Estimated by a model fitted to DFT

At the ML-predicted HSE06 level, one Cl atom in place of a host O atom and an interstitial Fe atom side by side in β-Ga2O3 (remark: shallow levels aren't counted) shows a location of ε(+3/+2) above the valence band edge of 1.71 eV.
At the ML-r2SCAN level, interstitial Hf in charge state +2 in LiTaO3 [R3c] (rhombohedral) shows a migration barrier of 1.99 eV.
At the ML-estimated HSE06 level, the K_i defect paired with interstitial N at nearest-neighbour distance in diamond (remark: shallow levels aren't counted) shows a ε(+2/+1) − E_V of 0.08 eV.
At the ML-HSE06 level, Be on the Ti sublattice with interstitial H as its nearest neighbour in rutile TiO2 shows a binding energy (positive if they attract) (Be_Ti(0) + H_i(+1) → Be_Ti–H_i(+1)) of 0.48 eV.
At the estimated HSE06 level, the Re_Ga substitutional defect and the Si-on-Ga substitution on neighbouring sites in wurtzite GaN (remark: shallow levels aren't counted) shows a +2/+1 thermodynamic level below the CBM of 1.13 eV.
According to ML-HSE06, Re at a site normally held by La paired with the O-on-La substitution at nearest-neighbour distance in rhombohedral LaAlO3 (remark: shallow levels aren't counted) has a transition level for +5/+4 relative to the VBM of 1.07 eV.
At the ML-HSE06 level, a P_O substitution next to a Ti_Hf substitution in monoclinic HfO2 [P21/c] (remark: shallow levels aren't counted) shows a +5/+3 level relative to the VBM of 1.83 eV.
According to ML-predicted HSE06, the Al_Mg-Cl_O complex in rock-salt MgO (remark: shallow levels aren't counted) has a +1/0 charge-state transition energy above the VBM of 6.22 eV.